# Properties predicted by machine learning for real and hypothetical materials (not first-principles results)

Task: estimate the ML-r²SCAN result for AlFe₂PdRu₂Sb (Pmma, #51).
Answer: formation energy -0.26 eV/atom

Q: What does ML-r²SCAN give for Li2Fe2C2N (C2/m)?
A: The formation energy is -0.07 eV/atom.